Within ML-DFT (PBEsol), the (001) facet of ordered Hf0.5Zr1.5C (space group #65) is found to have a WF of 3.57 eV.
The (100) facet of Y6Mg4Be3PtAu3 (space group #139) was studied in ML-DFT (r2SCAN), where its WF equals 3.44 eV.
Within ML-DFT (r2SCAN), the (101) facet of LaPdIrSn2 (space group #129) is found to have a WF of 3.37 eV.
The (110) surface of YZn3Rh (space group I4mm) was studied in ML-DFT (r2SCAN), where its WF equals 3.85 eV.
Within ML-DFT (r2SCAN), the (10-10) surface of MgTi5Ir6 (space group P63/m) is found to have a WF of 4.19 eV.
Within ML-DFT (r2SCAN), the (105) surface of Ho5IS4 (space group Immm) is found to have a WF of 2.53 eV.
Within ML-r2SCAN+rVV10, the (011) surface of MoBi2S (space group C2/m) is found to have a WF of 4.18 eV.
Within ML-DFT (r2SCAN), the (110) facet of Y3Ta4C6N5 (space group #2) is found to have a WF of 3.09 eV.
The (121) facet of InCu4 (space group #82) was studied in ML-DFT (r2SCAN), where its WF equals 4.57 eV.
The (102) facet of Sc2AgNi (space group #123) was studied in ML-DFT (r2SCAN), where its WF equals 3.55 eV.
Within ML-DFT (r2SCAN), the (101) surface of CaNi2Si2 (space group I4/mmm) is found to have a WF of 2.87 eV.
The (105) surface of ScPdHg5 (space group P4/mmm) was studied in ML-DFT (r2SCAN), where its WF equals 4.07 eV.